Estimates for ideal, clean interfaces

| compound | functional | remark | separation work [J/m^2] |
|---|---|---|---|
| TiSi(210)/Rh(111) junction | ML-predicted r2SCAN+rVV10 | - | 4.6 |
| ZrH2(101)/Sr3P4(100) junction | ML-predicted r2SCAN+rVV10 | this method failed a lab check: work of separation | 1.3 |
| TbHg(111)/ScAl3(111) junction | ML-predicted r2SCAN+rVV10 | - | 2.1 |
| Cmcm HfSi2(021) on I4/mmm HfH2(101) | ML-predicted r2SCAN+rVV10 | - | 2.2 |
| NiSi(001)/Ta5N6(10-10) junction | ML-predicted r2SCAN+rVV10 | - | 3.3 |
| VTc(110)/Mo2C(101) junction | ML-predicted r2SCAN+rVV10 | - | 4.8 |
| ZrSiSe(001)/BaSnO3(100) junction | ML-predicted r2SCAN+rVV10 | this method failed a lab check: work of separation | 0.4 |
| Al(100)/Ba2PCl(10-14) junction | ML-predicted r2SCAN+rVV10 | this method failed a lab check: work of separation | 0.9 |
| ZrPtGe(101)/CoPt(100) junction | ML-predicted r2SCAN+rVV10 | - | 4.3 |
| NaH(100)/BaMg2Sb2(0001) junction | ML-predicted r2SCAN+rVV10 | - | 0.5 |
| Fm-3m ZrB12(100) on Fd-3m ZrMo2(110) | ML-predicted r2SCAN+rVV10 | - | 5.1 |
| NiMnSb(110)/Cu2CdSiTe4(110) junction | ML-predicted r2SCAN+rVV10 | this method failed a lab check: work of separation | 1.3 |
| LaZn(110)/Pm(0001) junction | ML-predicted r2SCAN+rVV10 | - | 2.1 |
| LuRh2(111)/GaSb(111)A junction | ML-predicted r2SCAN+rVV10 | this method failed a lab check: work of separation | 2.6 |
| ZrB12(100)/Ti2GaC(0001) junction | ML-predicted r2SCAN+rVV10 | - | 5.1 |
| P4/mmm MnIr(112) on Pm-3m VRh3(110) | ML-predicted r2SCAN+rVV10 | - | 5.7 |